{"compound": "monoclinic CuAl(11-2)/tetragonal PbF4(001) contact", "method": "ML-r2SCAN+rVV10 with HSE06 band edges", "remark": "this method failed a lab check", "electron barrier [eV]": -0.1}
{"compound": "1T-PtTe2(0001)/tetragonal La2O2Te(103) contact", "method": "ML-r2SCAN+rVV10 with HSE06 band edges", "remark": "this method failed a lab check", "electron barrier [eV]": 2.2}
{"compound": "cubic SrTl(110)/orthorhombic Sc2S3(001) contact", "method": "ML-r2SCAN+rVV10 with HSE06 band edges", "remark": "this method failed a lab check", "electron barrier [eV]": 0.1}
{"compound": "Fd-3m NdMg2(100) on I41/a CaWO4(101), fit 3", "method": "ML-r2SCAN+rVV10 with HSE06 band edges", "remark": "this method failed a lab check; 4f levels left out", "electron barrier [eV]": 0.6}